| formula | symmetry | system | functional | remark | result |
|---|---|---|---|---|---|
| Ni8Mo16N21O3 | P212121, no. 19 | - | ML-r²SCAN | - | K_0 294 GPa |
| hafnium nickel arsenide (Hf6NiAs2) | P-62m, no. 189 | - | ML-r²SCAN | - | estimated electronic band gap 0.0 eV |
| Zr8O2N3 | C2/m, no. 12 | - | ML-r²SCAN | - | room-temperature resistivity 99 micro-ohm cm |
| platinum hafnium sulfide (PtHf2S5) | C2/m, no. 12 | (101) face | ML-r²SCAN+rVV10 | - | ionization potential (IP) 5.8 eV |
| O solute in hcp Co at 900 K | - | - | ML-r²SCAN | - | grain-boundary segregation free energy ΔG_seg -0.8 eV |
| ordered Mg1.5Zn0.5As | P4/mmm, no. 123 | - | ML-r²SCAN | - | shear modulus of elasticity 27 GPa |
| hafnium carbonate (Hf(CO3)2) | I-42d, no. 122 | (110) face, from the bulk band edges | ML-r²SCAN+rVV10 | - | ionization potential (IP) 8.8 eV |
| Cu2GaRhO4 | P-3m1 | - | ML-r²SCAN+U | - | m_h* 3 m0 |
| amorphous cobalt-indium-phosphorus (64 at.% Co, 22 at.% In and 14 at.% P) | - | - | ML-r²SCAN | a learned potential made the glass | mass density ρ_m 8.2 g cm⁻³ |
| palladium mercury telluride (PdHg2Te6) | C2/m, no. 12 | - | ML-r²SCAN | - | formation energy from the elements -0.1 eV per atom |
| In0.6875Ga0.3125As0.8125P0.1875/In0.375Ga0.625As on InP(001) | - | - | ML-HSE06 + spin-orbit coupling | this method failed a lab check | barrier height for holes going from In0.6875Ga0.3125As0.8125P0.1875 to In0.375Ga0.625As -0.1 eV |
| BaIrZnAu2 intermetallic | P4/mmm, no. 123 | - | ML-r²SCAN | - | plasma frequency 4.0 eV |
| iridium/zinc oxide (000-1) metal-semiconductor junction | - | - | ML-r²SCAN with HSE06 band edges | this method failed a lab check | n-type Schottky barrier 0.1 eV |
| Zn2SiH8 | C2/m | at 300 K | ML-r²SCAN | - | κ_L (isotopically pure) 3 W m⁻¹ K⁻¹ |
| Fr2NiH4 | P42/mnm | - | ML-r²SCAN | - | m_e* 1.2 m0 |
| CsBa4As3O | Cm, no. 8 | - | ML-r²SCAN+rVV10 | - | estimated electronic band gap 1.2 eV |